Surrogate-model predictions

| Compound | Method | Remark | Result |
|---|---|---|---|
| Fm-3m ZrC(100) on Pnma NiGe(001) | ML-predicted r2SCAN+rVV10 | - | work of separation per unit area 2.1 J/m2 |
| trigonal SnSe₂(0001) with a SnSe(100) [Pnma] overlayer | ML-predicted r2SCAN+rVV10 | - | work of separation per unit area 0.3 J/m2 |
| cubic Ba₂MgWO₆(110) with a rhombohedral NiS(022̄1) overlayer | ML-predicted r2SCAN+rVV10 | this method failed a lab check: work of separation | work of separation per unit area 0.7 J/m2 |
| film of Au(001) on MoN-terminated δ-MoN-type MoN(112̄0) | ML-predicted r2SCAN+rVV10 | this method has passed no lab check, and failed one on pairs that react | interface separation energy 2.6 J/m2 |
| P-3m1 Ag2F(10-10) on P-3m1 HfTe2(0001) | ML-predicted r2SCAN+rVV10 | - | work of separation per unit area 0.7 J/m2 |
| hexagonal Ti₃Se₄(101̄0) with a monoclinic MoTe₂(001) overlayer | ML-predicted r2SCAN+rVV10 | - | work of separation per unit area 0.9 J/m2 |
| cubic LaP(100) with a tetragonal KGa₃(112) overlayer | ML-predicted r2SCAN+rVV10 | - | work of separation per unit area 1 J/m2 |
| cubic LaS(100) with a hexagonal Cr₂AlC(0001) overlayer | ML-predicted r2SCAN+rVV10 | - | work of separation per unit area 2.1 J/m2 |